Surrogate-model predictions

formula & symmetry & case & method & remark & result \\
\hline
hafnon (HfSiO4) & - & complex formed by C substituting for O and Ga substituting for Hf & estimated HSE & - & binding energy Eb (> 0 is attractive) for neutral pair from neutral constituents 3.77 eV \\
4H-SiC & - & complex formed by Cl substituting for C and Cl substituting for C & ML-estimated HSE & - & binding energy Eb (> 0 is attractive) for (Cl_C-Cl_C)•• formed from Cl_C• + Cl_C• 0.76 eV \\
HfO2 & Pca21 & complex formed by Li substituting for Hf and Ti substituting for Hf & ML-predicted HSE & - & binding energy Eb (> 0 is attractive) for (Li_Hf-Ti_Hf)• formed from Li_Hf• + Ti_Hf× 0.46 eV \\
wurtzite AlN & - & complex formed by Cd substituting for Al and Te substituting for N & ML-HSE & shallow levels aren't counted & (0/−) acceptor level above the valence band 5.54 eV \\
alpha-Al2O3 & R-3c & C on Al's site next to interstitial Cr & ML-estimated HSE & shallow levels aren't counted & (+/0) donor level above the valence band 4.5 eV \\
wurtzite GaN & P63mc & Li on Ga's site next to interstitial C & surrogate HSE & - & binding energy Eb (> 0 is attractive) for (Li_Ga-C_i)′′ formed from Li_Ga′′ + C_i× 1.12 eV \\
HfZrO4 & Pc & Li on Hf's site next to Te on O's site, an ordered alloy & surrogate HSE & shallow levels aren't counted & (+/−) transition level above the valence band 2.38 eV \\
C-type Y2O3 & - & complex formed by W substituting for Y and interstitial F & ML-predicted HSE & - & binding energy Eb (> 0 is attractive) for EF at midgap 0.95 eV \\
monoclinic ZrO2 & - & complex formed by Mo substituting for Zr and N substituting for O & surrogate HSE & - & binding energy Eb (> 0 is attractive) for (Mo_Zr-N_O)′ formed from Mo_Zr× + N_O′ 0.19 eV \\
diamond cubic Si & Fd-3m & Ag on Si's site next to Te on Si's site & surrogate HSE & shallow levels aren't counted & (2+/+) double donor level above the valence band 0.03 eV \\
diamond-cubic Ge & Fd-3m & complex formed by a substitutional O atom and a substitutional Si atom & surrogate HSE & - & binding energy Eb (> 0 is attractive) for (O_Ge-Si_Ge)′′ formed from O_Ge′′ + Si_Ge× 0.48 eV \\
α-quartz SiO2 & P3221 & Cu on Si's site next to interstitial Si & surrogate HSE & - & binding energy Eb (> 0 is attractive) for neutral pair from neutral constituents 9.48 eV \\
sinoite (Si2N2O) & - & complex formed by Mg substituting for Si and interstitial Be & ML-predicted HSE & shallow levels aren't counted & (0/2−) transition level above the valence band 5.35 eV \\
cubic diamond (C) & - & complex formed by a substitutional Cl atom and a substitutional Si atom & ML-predicted HSE & shallow levels aren't counted & (−/2−) double acceptor level above the valence band 4.98 eV \\